Surrogate-model predictions for real and hypothetical materials (not first-principles results).

With ML-r2SCAN meta-GGA, we obtain for monoclinic Cs2 F4 O2 Te1 (space group C2/m, no. 12) a DOS effective mass m$_{d}$* of the conduction band of 0.87 m0.
With ML-r2SCAN+U, we obtain for Nd6NbRhO13 (space group C2/m) a DOS effective mass m$_{d}$* of the conduction band of 5.1 m0.
With ML-r2SCAN+rVV10, we obtain for monoclinic Fr1 Sc1 Se3 (space group C2/m, no. 12) a DOS effective mass m$_{d}$* of the conduction band of 2.44 m0.
Calculations on C18H12CuTi2O2 (space group P21/c) with ML-r2SCAN+rVV10 yield a DOS effective mass m$_{d}$* of the conduction band of 7.9 m0.
Calculations on monoclinic Co1 K3 Na3 Se4 (space group P2$_{1}$/c, no. 14) with ML-r2SCAN+rVV10 yield a DOS effective mass m$_{d}$* of the conduction band of 8.8 m0.
Calculations on triclinic Cu1 F6 Re1 (space group P-1, no. 2) with ML-r2SCAN meta-GGA yield a DOS effective mass m$_{d}$* of the conduction band of 5.5 m0.
With ML-r2SCAN+rVV10, we obtain for orthorhombic cobalt bromide (CoBr$_{2}$) (space group Pnnm, no. 58) a DOS effective mass m$_{d}$* of the conduction band of 16.1 m0.
Calculations on monoclinic Cl18 La5 Na3 (space group Cm, no. 8) with ML-r2SCAN+rVV10 yield a DOS effective mass m$_{d}$* of the conduction band of 19.5 m0.
With ML-r2SCAN+rVV10, we obtain for triclinic C$_{9}$H$_{7}$FeSO$_{3}$ (space group P-1, no. 2) a DOS effective mass m$_{d}$* of the conduction band of 11.1 m0.
Calculations on triclinic Mn2 Ni11 O16 Zn1 (space group P-1, no. 2) with ML-r2SCAN+U yield a DOS effective mass m$_{d}$* of the conduction band of 2.33 m0.
With ML-r2SCAN+rVV10, we obtain for Cs2Fe2SrTe4 (space group C222) a DOS effective mass m$_{d}$* of the conduction band of 4.1 m0.
With ML-r2SCAN+U, we obtain for monoclinic Al2 Cr1 O36 P9 Sr3 Zr3 (space group P2$_{1}$, no. 4) a DOS effective mass m$_{d}$* of the conduction band of 15.3 m0.